Surrogate-model predictions

We ran ML-predicted HSE06 on the P-on-Ga substitution next to a single Na interstitial in β-Ga2O3 (remark: shallow levels aren't counted) and found that its distance of the +3/+1 level below the conduction band is 0.96 eV.
When substitutional boron on the hafnium sublattice paired with carbon replacing an oxygen atom in monoclinic HfO2 is calculated with ML-predicted HSE06 (remark: shallow levels aren't counted), the E_C − ε(+3/+1) is 2.64 eV.
We ran ML-HSE06 on the As_Ga-Sr_Ga complex in wurtzite GaN (remark: shallow levels aren't counted) and found that its +2/+1 transition level relative to the CBM (downward) is 3.16 eV.